# Neural-network predictions for possibly hypothetical materials (not calculations)

ML-r²SCAN+rVV10 with HSE06 band edges predicts that triclinic calcium pyrovanadate (100) covered by bcc vanadium(110) (remark: this method failed a lab check) has an n-type SBH of 0.6 eV. ML-r²SCAN+rVV10 with HSE06 band edges predicts that cubic barium sulfide (100) covered by orthorhombic IrGe(101), lattice match 2 (remark: this method failed a lab check) has an n-type SBH of 0.9 eV. ML-r²SCAN+rVV10 with HSE06 band edges predicts that P6/mmm NbB2(10-11) on Cc Cu2SiSe3(010) (remark: this method failed a lab check) has an n-type SBH of 0.6 eV. ML-r²SCAN+rVV10 with HSE06 band edges predicts that cubic cesium lead chloride (100) covered by fcc copper(100) (remark: this method failed a lab check) has an n-type SBH of 0.6 eV. ML-r²SCAN+rVV10 with HSE06 band edges gives Fm-3m Cu(100) on Pnma Ca2GeO4(100) (remark: this method failed a lab check) an n-type SBH of 1.8 eV. ML-r²SCAN+rVV10 with HSE06 band edges gives tetragonal zinc gallium selenide (100) covered by cubic Ba3SnO(110) (remark: this method failed a lab check) an n-type SBH of 0.7 eV. ML-r²SCAN+rVV10 with HSE06 band edges gives trigonal erbium oxyselenide (0001) covered by orthorhombic Nb2B3(010) (remark: this method failed a lab check; 4f levels left out) an n-type SBH of 1.0 eV. ML-r²SCAN+rVV10 with HSE06 band edges gives cubic Sc4C3(100) covered by hcp osmium(10-10), lattice match 2 (remark: this method failed a lab check) an n-type SBH of 0.8 eV. ML-r²SCAN+rVV10 with HSE06 band edges gives monoclinic hafnium triselenide (001) covered by fcc gold(111) (remark: this method failed a lab check) an n-type SBH of 0.2 eV. ML-r²SCAN+rVV10 with HSE06 band edges predicts that monoclinic zinc pyrovanadate (110) covered by tantalum nitride (10-10) [P-62m] (remark: this method failed a lab check) has an n-type SBH of 0.3 eV. ML-r²SCAN+rVV10 with HSE06 band edges predicts that tetragonal Ba2OTe(001) covered by δ-Ni2Si(001) (remark: this method failed a lab check) has an n-type SBH of 0.6 eV. ML-r²SCAN+rVV10 with HSE06 band edges gives trirutile magnesium antimonate (100) covered by orthorhombic copper monotelluride (001) (remark: this method failed a lab check) an n-type SBH of 0.0 eV. ML-r²SCAN+rVV10 with HSE06 band edges gives monoclinic Zn3Mo2O9(001) covered by bcc tantalum(110) (remark: this method failed a lab check) an n-type SBH of 1.0 eV. ML-r²SCAN+rVV10 with HSE06 band edges predicts that P4/mmm CoPt(100) on Pnma Ba3SiO(100) (remark: this method failed a lab check) has an n-type SBH of 0.5 eV. ML-r²SCAN+rVV10 with HSE06 band edges gives Pm-3m LaCd(110) on Fd-3m La2Hf2O7(110), fit 2 (remark: this method failed a lab check) an n-type SBH of 1.4 eV. ML-r²SCAN+rVV10 with HSE06 band edges predicts that monoclinic tantalum pentoxide (100) covered by tetragonal CuAu(101) (remark: this method failed a lab check) has an n-type SBH of 0.5 eV. ML-r²SCAN+rVV10 with HSE06 band edges gives Fm-3m Pb(111) on I4/mcm SrS2(001) (remark: this method failed a lab check) an n-type SBH of 1.4 eV. ML-r²SCAN+rVV10 with HSE06 band edges gives orthorhombic zinc orthostannate (010) [spinel (110)] covered by Heusler Co2MnSn(110) (remark: this method failed a lab check) an n-type SBH of 0.3 eV. ML-r²SCAN+rVV10 with HSE06 band edges predicts that tetragonal Ba3In2O6(001) covered by D03 triiron aluminide (100) (remark: this method failed a lab check) has an n-type SBH of -0.3 eV. ML-r²SCAN+rVV10 with HSE06 band edges predicts that Fm-3m TaN(100) on P-3m1 CaI2(0001) (remark: this method failed a lab check) has an n-type SBH of 0.3 eV. ML-r²SCAN+rVV10 with HSE06 band edges gives cubic strontium telluride (100) covered by rock-salt neodymium antimonide (100), lattice match 2 (remark: this method failed a lab check; 4f levels left out) an n-type SBH of 1.1 eV. ML-r²SCAN+rVV10 with HSE06 band edges gives cubic hafnium oxide (110) covered by orthorhombic zirconium monosilicide (010) (remark: this method failed a lab check) an n-type SBH of 1.5 eV. ML-r²SCAN+rVV10 with HSE06 band edges gives apatite Ca5P3O12F(0001) covered by rhombohedral nickel carbide (10-14) (remark: this method failed a lab check) an n-type SBH of 3.5 eV. ML-r²SCAN+rVV10 with HSE06 band edges gives cubic SrN2O6(110) covered by monoclinic Nb2Se(100), lattice match 2 (remark: this method failed a lab check) an n-type SBH of 0.9 eV. ML-r²SCAN+rVV10 with HSE06 band edges gives β-In2S3(001) covered by rhombohedral PdCoO2(01-12) (remark: this method failed a lab check) an n-type SBH of 0.1 eV. ML-r²SCAN+rVV10 with HSE06 band edges predicts that I41/amd YSi2(001) on Pnma BaI2(100) (remark: this method failed a lab check) has an n-type SBH of 1.7 eV. ML-r²SCAN+rVV10 with HSE06 band edges predicts that P63/mmc V2AlC(10-10) on Pm-3m KMgF3(110) (remark: this method failed a lab check) has an n-type SBH of 2.4 eV. ML-r²SCAN+rVV10 with HSE06 band edges predicts that trigonal calcium metaantimonate (11-20) covered by orthorhombic yttrium monosilicide (001) (remark: this method failed a lab check) has an n-type SBH of 0.3 eV. ML-r²SCAN+rVV10 with HSE06 band edges predicts that tetragonal magnesium fluoride (101) covered by tetragonal dicobalt boride (211), lattice match 4 (remark: this method failed a lab check) has an n-type SBH of 3.5 eV. ML-r²SCAN+rVV10 with HSE06 band edges gives Fm-3m Au(111) on F-43m TiCoSb(110) (remark: this method failed a lab check) an n-type SBH of 0.7 eV. ML-r²SCAN+rVV10 with HSE06 band edges gives cubic potassium chloride (100) covered by cubic cobalt monosilicide (110) (remark: this method failed a lab check) an n-type SBH of 3.3 eV. ML-r²SCAN+rVV10 with HSE06 band edges gives orthorhombic Cs2P3(001) covered by tetragonal MnIr(101) (remark: this method failed a lab check) an n-type SBH of 1.4 eV.